AlZn4Ca2P3 (P-4m2) | ML-DFT (r2SCAN) | ħω_p: 4.36 eV
AlCr8V3 (P3m1) | ML-DFT (r2SCAN) | ħω_p: 2.97 eV
NaSr2Ta3Au13 (R-3m) | ML-DFT (r2SCAN) | ħω_p: 3.15 eV
Pd6LuNaO8 (Pm-3) | ML-DFT (r2SCAN) | ħω_p: 1.01 eV